Values estimated by a neural network for real and hypothetical materials (not simulated directly):

Task: estimate the ML-r2SCAN+rVV10 shifted to the HSE06 gap result for PrRbS$_2$ (R$\bar{3}$m).
Answer: direct optical absorption coefficient α at λ = 589 nm 0.0 per μm

Task: estimate the ML-r2SCAN+U shifted to the HSE06 gap result for CoMg$_{30}$PO$_{32}$ (P4/mmm).
Answer: direct optical absorption coefficient α at λ = 589 nm 0.0 per μm

Task: estimate the ML-r2SCAN+U+rVV10 shifted to the HSE06 gap result for Fe$_3$TiNa$_3$K$_3$Cl$_{17}$ (Pmc2$_1$).
Answer: direct optical absorption coefficient α at λ = 589 nm 0.1 per μm

Task: estimate the ML-r2SCAN+rVV10 shifted to the HSE06 gap result for KGePb$_6$Br$_{15}$ (C2).
Answer: direct optical absorption coefficient α at λ = 589 nm 0.0 per μm

Q: What does ML-r2SCAN+U shifted to the HSE06 gap give for Mo$_3$TlO$_8$ (P$\bar{3}$m1)?
A: The direct optical absorption coefficient α at λ = 589 nm is 0.6 per μm.

Task: estimate the ML-r2SCAN+U shifted to the HSE06 gap result for Al$_3$FeCa$_4$O$_{10}$ (P2$_1$/c).
Answer: direct optical absorption coefficient α at λ = 589 nm 0.0 per μm

Task: estimate the ML-r2SCAN+rVV10 shifted to the HSE06 gap result for high-temperature trithallium lead pentabromide.
Answer: direct optical absorption coefficient α at λ = 589 nm 0.0 per μm

Task: estimate the ML-r2SCAN+rVV10 shifted to the HSE06 gap result for Hg$_3$Ga$_4$Ba$_6$Sb$_2$As$_{12}$ (Cmc2$_1$).
Answer: direct optical absorption coefficient α at λ = 589 nm 18.5 per μm

Q: What does ML-r2SCAN+U shifted to the HSE06 gap give for CoNa3F7 (Cm)?
A: The direct optical absorption coefficient α at λ = 589 nm is 0.1 per μm.

Q: What does ML-r2SCAN+rVV10 shifted to the HSE06 gap give for Mn$_2$Mg$_5$Se$_6$S (R$\bar{3}$m)?
A: The direct optical absorption coefficient α at λ = 589 nm is 0.0 per μm.

Q: What does ML-r2SCAN+rVV10 shifted to the HSE06 gap give for Hg$_5$FrCl$_{11}$ (P$\bar{1}$)?
A: The direct optical absorption coefficient α at λ = 589 nm is 0.0 per μm.

Task: estimate the ML-r2SCAN shifted to the HSE06 gap result for Rb$_5$FrF$_6$ (C2/m).
Answer: direct optical absorption coefficient α at λ = 589 nm 0.0 per μm